# A fitted model's guesses for known or invented materials

We ran ML-r²SCAN+rVV10 on P63/mmc La(0001) on P-3m1 Ni2In3(10-10) and found that its shortest distance across the interface is 2.8 Å.
When Pt(111) on a Na2PtO2(001) substrate is calculated with ML-r²SCAN+rVV10, the shortest distance across the interface is 2.8 Å.
When Ti2GaN(0001) on a Ti3AlN(100) substrate is calculated with ML-r²SCAN+rVV10, the shortest distance across the interface is 2.3 Å.
We ran ML-r²SCAN+rVV10 on Au(111) on a VN(100) substrate and found that its shortest distance across the interface is 2.5 Å.
We ran ML-r²SCAN+rVV10 on CaMg2N2(10-11) on a Zn2SnO4(010) [spinel (110)] substrate, lattice match 2 and found that its shortest distance across the interface is 1.9 Å.
When Ti9Se2(010) on a ScTaO4(110) substrate, lattice match 2 is calculated with ML-r²SCAN+rVV10, the shortest distance across the interface is 2.0 Å.
We ran ML-r²SCAN+rVV10 on SrSi6N8(010) on a MoC(10-11) substrate and found that its shortest distance across the interface is 1.9 Å.
When VFeSb(110) on an Ag2ZnSnS4(110) substrate is calculated with ML-r²SCAN+rVV10, the shortest distance across the interface is 2.2 Å.
When P-62m Pt2Ge(10-10) on C2/c Cu6Sn5(001) is calculated with ML-r²SCAN+rVV10, the shortest distance across the interface is 2.4 Å.
When Ru(0001) on a CaMg2Sb2(0001) substrate is calculated with ML-r²SCAN+rVV10, the shortest distance across the interface is 2.6 Å.
When Cs2Se3(010) on a hexagonal GaN(10-10) substrate is calculated with ML-r²SCAN+rVV10, the shortest distance across the interface is 2.6 Å.
When cubic SrZrO3(100) on a Cs2ZrCl6(111) substrate is calculated with ML-r²SCAN+rVV10, the shortest distance across the interface is 3.0 Å.
When R-3m SmSI(0001) on Pn-3m Cu2O(110) is calculated with ML-r²SCAN+rVV10, the shortest distance across the interface is 2.5 Å.
When Ta4AlC3(0001) on a Si(110) substrate, lattice match 3 is calculated with ML-r²SCAN+rVV10, the shortest distance across the interface is 2.5 Å.
We ran ML-r²SCAN+rVV10 on Nb(110) on a Sr4As2O(001) substrate and found that its shortest distance across the interface is 2.7 Å.
We ran ML-r²SCAN+rVV10 on Mg(10-10) on a BaSiO3(001) substrate and found that its shortest distance across the interface is 2.0 Å.
When P-6m2 NbN(10-10) on I4/mcm Cr5B3(112), fit 3 is calculated with ML-r²SCAN+rVV10, the shortest distance across the interface is 1.7 Å.
When cubic NbN(100) on a Sb2Se3(100) substrate is calculated with ML-r²SCAN+rVV10, the shortest distance across the interface is 2.7 Å.
When R-3m PdCoO2(01-12) on I4/mmm Sr4As2O(001) is calculated with ML-r²SCAN+rVV10, the shortest distance across the interface is 2.4 Å.
When ScNi2(111) on a Mg2V2O7(001) substrate is calculated with ML-r²SCAN+rVV10, the shortest distance across the interface is 2.0 Å.
We ran ML-r²SCAN+rVV10 on Zr2InN(0001) on a RbAu(110) substrate and found that its shortest distance across the interface is 2.7 Å.
When PbTe(111) on a WS2(0001) substrate is calculated with ML-r²SCAN+rVV10, the shortest distance across the interface is 3.3 Å.
We ran ML-r²SCAN+rVV10 on ScAl3(110) on a Ca2SiO4(100) substrate and found that its shortest distance across the interface is 2.0 Å.
When Nb3Pt(111) on a rhombohedral MoS2(0001) substrate is calculated with ML-r²SCAN+rVV10, the shortest distance across the interface is 2.5 Å.